A fitted model's guesses for real and hypothetical materials:

compound  symmetry  method  remark  result
Zr10Fe12Pt9Au9  I4/mmm, no. 139  ML-r²SCAN  -  ε″ (interband, 0.5 eV) 68
YAu2GaSn  I-4m2  ML-r²SCAN  -  width of the hyperbolic region 0.000 eV
amorphous Ga35Ge29S36  -  ML-r2SCAN+rVV10  a learned potential made the glass  mean coordination number 3.6
Sc3Rh4Ge2Si2  Immm, no. 71  ML-r²SCAN  -  solar absorptance αs (opaque) 47.7 %
Ca3(VO4)2  Amm2, no. 38  ML-r2SCAN + SOC  -  hole-band spin splitting 0.01 meV
melt-quenched amorphous MgHfLaON (28 at.% Mg, 16.6 at.% Hf, 2.9 at.% La, 26.2 at.% O and 26.2 at.% N)  -  ML-r2SCAN+rVV10  a learned potential made the glass  average cation CN 4.87
Ge18H28V4O8  P-1, no. 2  ML-r2SCAN+rVV10  -  Debye-averaged speed of sound 1.98 km/s
Cs3Ca2F7  I4/mmm, no. 139  ML-r²SCAN  -  largest gap in the vibrational density of states (VDOS) 24 1/cm
TaNb2Ga  P42/mmc, no. 131  ML-r²SCAN  -  optical reflectivity R at 450 nm 55.4 %
BaZrTeO6  I-42d, no. 122  ML-r²SCAN  -  electron polaron binding energy 163 meV
Li11YAs2H8  Pm  ML-r2SCAN+rVV10 shifted to the HSE06 gap  -  n at 589 nm 2.53
NaFeP3O9  P212121, no. 19  ML-r2SCAN+U  -  m*_DOS (electrons) 16.3 m0